Learned estimates of DFT results for known or invented materials (not simulated directly)

Within ML-HSE, ZnMn(PO4)2(20-1) surface [C2/m] (from the bulk band edges) is found to have a VBM depth below vacuum of 9.62 eV.

Li8Ti3Cd4GeO16 [P4/nmm] was studied in ML-r²SCAN, where its electron effective mass equals 0.60 m_0.

bromine(I) fluoride [Fm-3m] was studied in ML-HSE06 with spin-orbit coupling where it matters, averaged at 300 K, where its average hole effective mass (HSE06) equals 1.42 m_0.

The (0001) surface of Ti3Bi2Sb3Te9Se3 [R-3] was studied in ML-r²SCAN+rVV10, where its VBM depth below vacuum equals 4.61 eV.

Y2Zn2O5 [C2/m] was studied in ML-r²SCAN+U, where its ΔEf equals -2.84 eV/atom.

Within ML-r²SCAN, BaZn3Ga2 [F-43m] is found to have an estimated VBM–CBM gap of 0.00 eV.

Within ML-r²SCAN+rVV10 with HSE06 band edges, rhombohedral AgScO2 (0001) on tetragonal Na2HgO2 (001) is found to have a VBO (film − the substrate) of 0.98 eV.

Within ML-HSE, Pd2RhS4 [Imma] is found to have an estimated VBM–CBM gap of 0.00 eV.

Within ML-DD-RSH-CAM, a fluorine dopant on a tellurium site in cadmium(II) telluride [P6_422] (remark: further charges may be stable) is found to have a (+1/0) CTL above the VBM of 1.08 eV.

Within ML-r²SCAN, ThPa3Co3Ni9 [R-3m] is found to have a modulus of rigidity of 60 GPa.

Within ML-RPBE, Ag2Sb2S3(0001) surface [R-3m] is found to have a RPBE-calculated hydrogen adsorption energy ΔE_H* of 0.58 eV.

the amorphous SiO2/HfO2 interface modified by an oxide layer of 75 at.% Nb and 25 at.% Ag on a cation basis was studied in ML-r²SCAN (remark: a learned potential made the glass; this method failed a lab check; the HfO2 is largely crystalline), where its gate threshold voltage shift equals -0.443 V.

Within ML-r²SCAN, a film of SrZr on amorphous HfO2 (remark: a learned potential made the glass) is found to have a rigid work of separation of 2.73 J m-2.

amorphous Ti-B-W-Co (26 at.% B, 13 at.% W and 6 at.% Co, balance Ti) was studied in ML-r²SCAN (remark: a learned potential made the glass; the modulus is about 15% above a fully relaxed glass's), where its E equals 161 GPa.

La2NiGeO6 [R-3] was studied in ML-r²SCAN, where its static relative permittivity equals 24.4.

Y3RhIr2Zn3 [P-62m] was studied in ML-r²SCAN, where its estimated VBM–CBM gap equals 0.00 eV.